Estimated by a model fitted to DFT

According to estimated r2SCAN+rVV10, P6/mmm TaB2(0001) on P-62m NaO(0001) (remark: this method failed a lab check: work of separation) has an ideal work of separation of 2.84 J m⁻². According to estimated r2SCAN+rVV10, I4/mmm SrO$_2$(001) covered by Fm$\bar{3}$m LuS(100) (remark: this method failed a lab check: work of separation) has an ideal work of separation of 2.93 J m⁻². According to estimated r2SCAN+rVV10, Mo(110)/IrO$_2$(110) (remark: this method has passed no lab check, and failed one on pairs that react) has an ideal work of separation of 3.98 J m⁻². According to estimated r2SCAN+rVV10, P6$_3$mc ZnS(0001)A covered by Fm$\bar{3}$m NiSi$_2$(111) (remark: this method failed a lab check: work of separation) has an ideal work of separation of 1.19 J m⁻². According to estimated r2SCAN+rVV10, P2$_1$2$_1$2$_1$ BaSiO$_3$(001) covered by I4/mmm HfH$_2$(101) (remark: this method failed a lab check: work of separation) has an ideal work of separation of 0.83 J m⁻². At the estimated r2SCAN+rVV10 level, Fm$\bar{3}$m KCl(100) covered by I$\bar{4}$2m Cu$_2$HgSiTe$_4$(001) shows an ideal work of separation of 0.27 J m⁻². At the estimated r2SCAN+rVV10 level, Fm-3m Au(110) on Pm-3m BaNbO3(110) shows an ideal work of separation of 1.62 J m⁻². At the estimated r2SCAN+rVV10 level, Ibam SiS$_2$(100) covered by C2/c ZnSiO$_3$(100) shows an ideal work of separation of 0.29 J m⁻². According to estimated r2SCAN+rVV10, R$\bar{3}$m RbHoO$_2$(10$\bar{1}$4) covered by Ibam Ti$_6$Ge$_5$(010) (remark: this method failed a lab check: work of separation) has an ideal work of separation of 1.31 J m⁻². According to estimated r2SCAN+rVV10, P-6m2 LiPd(0001) on Cmc21 Zn2PN3(100) (remark: this method failed a lab check: work of separation) has an ideal work of separation of 1.63 J m⁻². At the estimated r2SCAN+rVV10 level, Pm$\bar{3}$m PbTiO$_3$(100) covered by Fm$\bar{3}$m Au(110) (remark: this method failed a lab check: work of separation) shows an ideal work of separation of 0.9 J m⁻². According to estimated r2SCAN+rVV10, P2$_1$/m MoTe$_2$(001) covered by Pm$\bar{3}$m YPd$_3$(100) has an ideal work of separation of 1.56 J m⁻².